- amorphous Al8Si12Se72Ag8: ML-r2SCAN with HSE06's shift (remark: a learned potential made the glass; this method failed a lab check) estimated Tauc gap 1.3 eV
- Pt3CuSc4 (I4/mmm), (111) surface: ML-RPBE adsorption energy of N by RPBE -1.0 eV
- Al0.625Ga0.375As0.875P0.125/GaAs grown on GaAs(110): ML-HSE06 + spin-orbit coupling (remark: this method failed a lab check) electron barrier from the first layer into the second -0.2 eV
- Al0.9375Ga0.0625As/In0.5Al0.5As0.375P0.625 on GaAs(001): ML-HSE06 + spin-orbit coupling (remark: this method failed a lab check) electron barrier from the first layer into the second 0.1 eV
- TiW2Al2C2 (0001) (#166): ML-GGA-PBEsol surface energy 1.7 J/m²
- 6H-SiC(000-1) with a Mg2Y overlayer: ML-r²SCAN interface energy 1.0 J/m²
- Sc2Sn6N7 (100) (#225): ML-GGA-PBEsol surface energy 0.4 J/m²
- ZnGe2I6 (#162): ML-r2SCAN+rVV10 shear modulus 10 GPa
- film of tetragonal AlInAs2(112) [zincblende (110)] on monoclinic TaON(100): ML-r2SCAN+rVV10 with HSE06 band edges valence offset (film less substrate) 2.3 eV
- Ba2YSb3Te8 (C2/m), at 300 K: ML-r2SCAN+rVV10 isotopically pure lattice thermal conductivity 0.7 W/(m K)
- Cs4CeY3S8 (#166): ML-r²SCAN electronic permittivity by r2SCAN 4.6
- amorphous Sb42Ge18Sn40: ML-r2SCAN+rVV10 (remark: a learned potential made the glass) density 6.1 g/cm³
- La2Ga3Ge (#69): ML-r²SCAN estimated band gap 0.0 eV
- AgSbO2(OH)2 (#12): ML-r2SCAN+U estimated band gap 1.1 eV
- amorphous 29.7La2O3-55.1SiO2-15.2B2O3 (mol%): ML-r²SCAN (remark: a learned potential made the glass) static dielectric constant 12
- amorphous 92SiO2·8TiO2: ML-HSE (remark: a learned potential made the glass) estimated gap with tail states 5.5 eV
- Pm-3m NbRh3(110) on Pnma SrCaSn(100): ML-r2SCAN+rVV10 with HSE06 band edges (remark: this method failed a lab check) electron barrier 0.2 eV
- Pt(111) contact to WSe2 monolayer: ML-r2SCAN+rVV10 unrelaxed work of separation 0.9 J/m²
- ScTi2Mn (#71): ML-r²SCAN formation energy 0.0 eV per atom
- Pt(111) contact to GaS monolayer: ML-r2SCAN+rVV10 unrelaxed work of separation 0.8 J/m²
- CoScO3 (001) (#121): ML-r²SCAN surface energy 1.5 J/m²
- amorphous As49Zr24Te27: ML-r2SCAN with HSE06's shift (remark: a learned potential made the glass; this method failed a lab check) estimated Tauc gap 1.2 eV
- LiYF4(112) covered by V(110): ML-r2SCAN+rVV10 with HSE06 band edges electron barrier 3.5 eV
- largely disordered Rh3Zr on amorphous Al2O3: ML-r²SCAN (remark: a learned potential made the glass) unrelaxed work of separation 2.9 J/m²
- amorphous 46.9HfO2-38.9ZrO2-14.3Al2O3 (mol%): ML-r2SCAN+rVV10 (remark: a learned potential made the glass) Young's modulus 147 GPa
- Al0.1875Ga0.8125As0.875P0.125/In0.25Al0.75As0.1875P0.8125 grown on GaP(001): ML-HSE06 + spin-orbit coupling (remark: this method failed a lab check) hole barrier from the first layer into the second 0.7 eV
- Co(0001) on SiC(110) (zinc blende structure): ML-r2SCAN+rVV10 with HSE06 band edges electron barrier 0.6 eV
- amorphous 56ZrO2-29.7ZnO-10.9Y2O3-3.4Nb2O5 (mol%): ML-r2SCAN with HSE06's shift (remark: a learned potential made the glass; this method failed a lab check) estimated Tauc gap 4.7 eV
- V2CuPd3OF11 (Cc): ML-r2SCAN+U estimated band gap 0.4 eV
- AlP0.8125Sb0.1875/In0.25Al0.75P on GaAs(001): ML-HSE06 + spin-orbit coupling (remark: this method failed a lab check) hole barrier from the first layer into the second 0.4 eV
- MnAgZn (#129): ML-r²SCAN estimated band gap 0.0 eV
- film of cubic FeS2(100) on cubic CsPbCl3(100): ML-r2SCAN+rVV10 with HSE06 band edges valence offset (film less substrate) -0.7 eV